Estimates for ideal, clean interfaces

estimated r2SCAN+rVV10 gives Pm-3m YMg(100) on P63mc ZnO(10-10) (remark: this method failed a lab check: work of separation) a work of separation of 2.46 J/m².
estimated r2SCAN+rVV10 gives cubic Ni3Si(100)/cubic Rh(111) a work of separation of 5.28 J/m².